{"formula": "Zr5IrBi9", "sg": "P4/n", "xc": "ML-r2SCAN meta-GGA", "modulus of elasticity in shear [GPa]": 33.1}
{"formula": "rhombohedral antimony", "sg": "No. 166", "case": "dilute Sc solute", "xc": "ML-r2SCAN+rVV10", "solution enthalpy referenced to the pure solute element [eV]": -0.68}
{"formula": "orthorhombic As1 Ni1 Pd4 Sc2 Ti1", "sg": "No. 62", "xc": "ML-r2SCAN meta-GGA", "formation enthalpy [eV per atom]": -0.81}
{"formula": "trigonal Ag2 F6 Hf1", "sg": "No. 150", "xc": "ML-r2SCAN meta-GGA", "estimated band gap [eV]": 2.85}
{"formula": "monoclinic Ag5 Se1 Te2", "sg": "No. 15", "case": "(10-1) surface", "xc": "ML-r2SCAN+rVV10", "WF [eV]": 5.26}
{"formula": "amorphous Sc2O3-Al2O3-TiO2-SiO2 (19.3 mol% Al2O3, 9.2 mol% TiO2 and 7.3 mol% SiO2, balance Sc2O3)", "xc": "ML-r2SCAN meta-GGA", "remark": "a learned potential made the glass", "estimated band gap Eg including band-tail states [eV]": 3.63}
{"formula": "orthorhombic Co4 Ir1 Pt1 Sc2", "sg": "No. 38", "xc": "ML-r2SCAN meta-GGA", "modulus of elasticity in shear [GPa]": 56}
{"formula": "tetragonal Cu1 F6 Ni2", "sg": "No. 136", "xc": "ML-r2SCAN+U+rVV10", "effective hole mass [m₀]": 6.9}
{"formula": "orthorhombic yttrium scandate", "sg": "No. 73", "case": "at 300 kelvin", "xc": "ML-r2SCAN meta-GGA", "phonon thermal conductivity of the isotopically pure crystal [W m⁻¹ K⁻¹]": 7.2}
{"formula": "Ba2GeO4", "sg": "Cm", "xc": "ML-r2SCAN meta-GGA", "mean linear CTE at 300 K [ppm/K]": 13.3}
{"formula": "AlGaSb2(001) contacted by Sc3Si5", "xc": "ML-r2SCAN meta-GGA", "interfacial energy [J/m²]": 0.49}
{"formula": "tetragonal TmOI(001) on β-ZrMo2O8(001)", "xc": "ML-r2SCAN+rVV10 with HSE06 band edges", "remark": "4f levels left out", "VBO (TmOI relative to ZrMo2O8) [eV]": 2.42}
{"formula": "orthorhombic Al1 F3 K1 O3 Ta1", "sg": "No. 46", "case": "(231) surface", "xc": "ML-r2SCAN+rVV10", "IP [eV]": 6.75}
{"formula": "amorphous Ge41Sb16Te43", "xc": "ML-r2SCAN with HSE06's shift", "remark": "a learned potential made the glass; this method failed a lab check", "estimated Tauc-plot optical bandgap [eV]": 0.36}
{"formula": "monoclinic Mg1 Se3 Si1 Te1 Zn2", "sg": "No. 8", "xc": "ML-HSE06 hybrid DFT", "high-frequency dielectric constant": 6.36}
{"formula": "InP(100) contacted by InBi", "xc": "ML-r2SCAN with HSE06 band edges", "remark": "this method failed a lab check", "n-type barrier height [eV]": 0.52}